Estimates from a network trained on simulations:

hexagonal AgCaAs (space group P6$_{3}$/mmc, no. 194), (10-14) face by ML-r2SCAN+rVV10 → ionization potential (IP) 3.58 eV
monoclinic ZrBaSiO$_{5}$ (space group C2/c, no. 15), (1 0 -1) face by ML-DFT-r2SCAN → ionization potential (IP) 5.99 eV